Surrogate-model predictions

[ML-estimated HSE06] gallium nitride, P–N complex (P(Ga)–Nᵢ) (remark: shallow levels aren't counted): E(+1/+2) - E_VBM = 0.87 eV